Neural-network predictions for real and hypothetical materials

[ML-DFT-r2SCAN] Ga2 Pt2 Ti1 in Pmmn: reflectivity at 450 nm = 49.6 %
[ML-r2SCAN+rVV10] Ba2 Pt1 Sb3 in Fmmm: formation enthalpy with spin-orbit coupling = -0.93 eV atom⁻¹
[ML-r2SCAN+rVV10] La1 Rh1 Sb3 Zn1 in P2/m: DOS(E_F) = 0.367 per eV per atom
[ML-r2SCAN + SOC] Ba4 Dy2 In7 Nb2 O24 Y1 in Pc: conduction-band spin splitting = 0.0 meV
[ML-DFT-r2SCAN] Hf1 Ni4 Pd2 in Cm: lowest plasma frequency ω_p = 2.80 eV
[ML-r2SCAN+rVV10] Al4 As2 Bi6 Ca1 Sr5 in R3: m*_h,∥c = 0.40 mₑ
[ML-r2SCAN+rVV10] Ag4 Ba2 Mg1 Zn3 in P-4m2: density of states at the Fermi energy including spin-orbit interaction = 0.488 per eV per atom
[ML-DFT-r2SCAN] Au4 Nb1 Pd2 in C2/m: Fermi-level density of states = 0.503 per eV per atom
[ML-DFT-r2SCAN] CoAuZnGa in F-43m: energy of cohesion = 3.14 eV atom⁻¹
[ML-r2SCAN+rVV10] Cs1 In1 S3 in F222, at 300 kelvin: median τ of heat-carrying phonons = 5.1 ps
[ML-r2SCAN + SOC] Mg3 O10 Ti1 Zn3 Zr1 in Cmme: SOC-corrected r2SCAN band gap = 2.87 eV
[ML-DFT-r2SCAN] Cu2 La2 Sr1 Ti13 Zn11 in Pm: Re(ε) at 633 nm = -1.7
[ML-r2SCAN+rVV10] Cu1 Ta2 Te6 in C2/m: maximum plasma energy ħω_p = 3.14 eV
[ML-DFT-r2SCAN] Mg1 Ni1 Zn1 in Cmcm: B = 96 GPa
[ML-DFT-r2SCAN] Al2 Mg1 O6 Pd1 in P21/c: largest gap in the vibrational density of states (VDOS) = 9 1/cm
[ML-HSEsol] Ca16 O1 Te31 Zn16 in Cmm2: cell volume per atom = 29.4 Å3/atom